# Values estimated by a neural network for possibly hypothetical materials (not first-principles results)

Compound  Symmetry  System  Method  Migration barrier [eV]
aluminum orthoniobate  No. 12  O vacancy hopping, ion charge: -2, path: the easiest  ML-r2SCAN on a learned potential's paths  0.85
ZrC2  No. 191  C interstitial migration, path: the easiest  ML-r2SCAN on a learned potential's paths  0.83
Zn2Mg5O7  No. 12  O vacancy hopping, ion charge: -2, path: the easiest  ML-r2SCAN on a learned potential's paths  1.64
CaYAgSe2S  Cmcm  Ca migration by the vacancy mechanism, charge: 1, path: the easiest  ML-r2SCAN+rVV10 on a learned potential's paths  1.13
ordered CdSe0.8S0.2  No. 82  Se vacancy hopping, ion charge: 1, path: the easiest  ML-HSE06 on a learned potential's paths  1.19
strontium carbonate  No. 62  Sr vacancy hopping, ion charge: 2, path: the easiest  ML-r2SCAN on a learned potential's paths  1.40
orthorhombic Dy-123  -  O vacancy hopping, path: the easiest  ML-r2SCAN on a learned potential's paths  0.64
barium yttrium niobate  No. 225  Ba vacancy hopping, ion charge: 2, path: the easiest  ML-r2SCAN on a learned potential's paths  3.70